Estimated by a model fitted to DFT

## Fm-3m Ag(110) on P6/mmm AlB2(10-12)
ML-predicted r2SCAN+rVV10 results
W_sep: 2.04 J/m2

## film of tetragonal TiAl(101) on tetragonal Nb3Si2(100)
ML-predicted r2SCAN+rVV10 results
W_sep: 3.57 J/m2